Estimates from a network trained on simulations for materials that may not exist (not first-principles results)

When amorphous aluminum boron silicon oxide (B/(Al+B+Si) = 0.32, Si/(Al+B+Si) = 0.05) is calculated with ML-r²SCAN+rVV10 (remark: a learned potential made the glass), the average cation coordination number is 4.11. When Ca₈HfMg₂Fe₁₀Ni₅ (P6̄2m, hexagonal) is calculated with ML-r²SCAN, the vl is 4.68 km/s. When trigonal MgCl₂ (0001) on a hexagonal Ru (0001) substrate is calculated with ML-r²SCAN+rVV10, the shortest distance across the interface is 2.90 Å. We ran ML-r²SCAN on Ba₄MgIn₅ (P4/mmm, tetragonal) and found that its wavelength of the dip in R(λ) is 528 nm. We ran ML-r²SCAN+rVV10 on chalcopyrite CaGeN₂ (001) on an orthorhombic Y₃TaO₇ (010) substrate and found that its dipole-induced potential shift at the interface is -0.63 eV. We ran ML-r²SCAN on Mn₆FeMoRu₈ (P3̄m1, trigonal) and found that its hyperbolic window width is 0.000 eV. When a substitutional F impurity at the S site in RbPS₂ (P1̄, triclinic) (in the growth that favours it most) is calculated with ML-r²SCAN+rVV10 with HSE06 band edges (remark: further charges may be stable), the formation energy E_f of the defect with charge +1 for a Fermi level at the top of the valence band is -0.14 eV. When Co₄In (I4/m, tetragonal) is calculated with ML-r²SCAN, the solar absorptance of an opaque sample is 32.6 %. We ran ML-r²SCAN+U on MgCdO₃(0001) (R3̄, rhombohedral) and found that its predicted energy gap at the surface is 1.89 eV. We ran ML-r²SCAN on GePdGa₃ (Cmcm, orthorhombic) and found that its R at λ = 650 nm is 65.3 %. When Y2TiFe9 (R-3m) is calculated with ML-r²SCAN, the stiffness coefficient c12 is 81 GPa. We ran ML-r²SCAN on Cu₂SbPt₃(010) (Cc, monoclinic) (from the bulk band edges) and found that its electron affinity χ is 4.48 eV. When La₂Rh₄AgSb₃ (P6₃mc, hexagonal) is calculated with ML-r²SCAN, the minimum plasma frequency is 1.94 eV. When CaMg₇Cd₄O₁₂ (P2₁/m, monoclinic) is calculated with ML-r²SCAN, the predicted direct band gap is 2.46 eV. When a substitutional Mg impurity at the In site in Ag₂InAlTe₄ (I4̄, tetragonal) (in the growth that favours it most) is calculated with ML-r²SCAN+rVV10 with HSE06 band edges (remark: further charges may be stable), the formation energy E_f of the defect with charge +2 for a Fermi level at the top of the valence band is 1.81 eV. When cubic ZrN (100) on a rocksaline MgMoN₂ (101̄4) substrate, lattice match 2 is calculated with ML-r²SCAN+rVV10 with HSE06 band edges (remark: this method failed a lab check), the p-type barrier height is 0.16 eV. We ran ML-r²SCAN+rVV10 on LiBiTe₂ (P2₁/c, monoclinic) and found that its ω_max is 286 1/cm. We ran ML-r²SCAN on ordered InZr₀.₅Ti₀.₅ (P4/nmm, tetragonal) and found that its mean atomic volume is 21.2 Å^3/atom. When ZnAlNOF₆ (C2/m, monoclinic) is calculated with ML-r²SCAN, the predicted direct band gap is 2.63 eV. We ran ML-r²SCAN on Na₄Fe₃AlO₈ (P1, triclinic) and found that its average LO phonon energy is 61.7 meV. We ran ML-r²SCAN and r²SCAN+rVV10 on CaAl₂TeSe₃ (Cmce, orthorhombic) and found that its highest infrared-active longitudinal optical mode frequency is 421 1/cm. We ran ML-r²SCAN on Ag₃Mn₂NpS₆ (C2/m, monoclinic) and found that its theoretical density is 6.08 g/cm3. We ran ML-r²SCAN on SnP₂ (P2₁/c, monoclinic) and found that its polaronic binding energy of a conduction electron is 8 meV. We ran ML-r²SCAN on Sr₄GaOsO₈ (Cmmm, orthorhombic) and found that its net magnetization is 0.000 μ_B/atom.